Calculated results with some random noise added

α-quartz SiO2, complex of a carbon atom occupying an oxygen lattice site and interstitial copper (C_{O}–Cu_{i}) by approximate HSE06 (remark: C_O–Cu_i(+3) may not be converged; the host may rearrange around C_O–Cu_i(+3)) → Eb for EF at the VBM (positive if bound) -2.75 eV
cubic BAs (F-43m), complex of an arsenic antisite on the boron site and a beryllium atom occupying a boron lattice site (As_{B}–Be_{B}) by approximate HSE06 → Eb for EF at midgap (positive if bound) 0.85 eV
CaF2 (Fm-3m), La on Ca's site next to a vacancy of Ca by approximate HSE06 (remark: the host may rearrange around La_Ca–v_Ca(+1); the host may rearrange around v_Ca(0)) → Eb for La_{Ca}^+ + V_{Ca}^0 → (La_{Ca}-V_{Ca})^+ (positive if bound) 0.22 eV
m-HfO2, complex of a carbon atom occupying an oxygen lattice site and a niobium atom occupying a hafnium lattice site (C_{O}–Nb_{Hf}) by approximate HSE06 → Eb for C_{O}^2- + Nb_{Hf}^- → (C_{O}-Nb_{Hf})^3- (positive if bound) -0.64 eV
monoclinic ZnGaInO4 (P2/m), complex of a tungsten atom occupying an indium lattice site and interstitial hydrogen (W_{In}–H_{i}), an ordered alloy by approximate HSE06 (remark: W_In–H_i(+4) may not be converged; W_In(+3) may not be converged) → Eb for EF at midgap (positive if bound) -0.45 eV
zinc-blende GaAs (F-43m), C on As's site next to a vacancy of Ga by approximate HSE06 (remark: C_As–v_Ga can rearrange into a lower defect; v_Ga can rearrange into a lower defect) → Eb for C_{As}^- + V_{Ga}^0 → (C_{As}-V_{Ga})^- (positive if bound) -0.38 eV
β-Ga2O3 (C2/m), complex of a beryllium atom occupying a gallium lattice site and a zinc atom occupying a gallium lattice site (Be_{Ga}–Zn_{Ga}) by approximate HSE06 (remark: the host may rearrange around Be_Ga–Zn_Ga(+1)) → Eb for Be_{Ga}^0 + Zn_{Ga}^+ → (Be_{Ga}-Zn_{Ga})^+ (positive if bound) 0.55 eV
zincblende SiC, complex of an oxygen atom occupying a carbon lattice site and a phosphorus atom occupying a silicon lattice site (O_{C}–P_{Si}) by approximate HSE06 → Eb for EF at the VBM (positive if bound) -1.65 eV
AlN, complex of a silicon atom occupying an aluminum lattice site and a nitrogen self-interstitial (Si_{Al}–N_{i}) by approximate HSE06 → Eb for Si_{Al}^+ + N_{i}^- → (Si_{Al}-N_{i})^0 (positive if bound) 1.45 eV
rutile SnO2 (P42/mnm), N on O's site next to Nb on Sn's site by approximate HSE06 → Eb for neutral defects (positive if bound) 0.94 eV
orthorhombic Si2N2O (Cmc2_1), complex of a boron atom occupying a silicon lattice site and a phosphorus atom occupying a silicon lattice site (B_{Si}–P_{Si}) by approximate HSE06 (remark: some electrons of B_Si–P_Si(-4) may be the host's own; B_Si–P_Si(-4) may not be converged; the host may rearrange around B_Si–P_Si(-4); some electrons of P_Si(-3) may be the host's own) → Eb for EF at the CBM (positive if bound) -0.85 eV
cubic C (Fd-3m), complex of substitutional boron and a carbon self-interstitial (B_{C}–C_{i}) by approximate HSE06 → Eb for B_{C}^- + C_{i}^+ → (B_{C}-C_{i})^0 (positive if bound) 1.99 eV
Si, complex of substitutional aluminum and substitutional carbon (Al_{Si}–C_{Si}) by approximate HSE06 → Eb for neutral defects (positive if bound) 0.5 eV
bixbyite In2O3 (Ia-3), complex of an aluminum atom occupying an indium lattice site and a nitrogen atom occupying an oxygen lattice site (Al_{In}–N_{O}) by approximate HSE06 (remark: the host may rearrange around Al_In–N_O(+5); Al_In–N_O(+5) may not be converged) → Eb for Al_{In}^+ + N_{O}^4+ → (Al_{In}-N_{O})^5+ (positive if bound) 0.66 eV
h-BN (P6_3/mmc), complex of a carbon atom occupying a boron lattice site and an oxygen atom occupying a nitrogen lattice site (C_{B}–O_{N}) by approximate HSE06 → Eb for C_{B}^0 + O_{N}^0 → (C_{B}-O_{N})^0 (positive if bound) 1.24 eV
wurtzite GaN (P63mc), As on N's site next to Si on Ga's site by approximate HSE06 → Eb for EF at the CBM (positive if bound) -0.12 eV